Estimated by a model fitted to DFT

Q: What does ML-r²SCAN+rVV10 give for rhombohedral RhF₃(101̄4) with a L12 ThRh₃(110) overlayer (remark: this method failed a lab check: work of separation)?
A: The ideal work of separation is 3.55 J/m2.

Q: What does ML-r²SCAN+rVV10 give for Fddd TiGe2(111) on Pna21 CdP2(010) (remark: this method failed a lab check: work of separation)?
A: The ideal work of separation is 0.94 J/m2.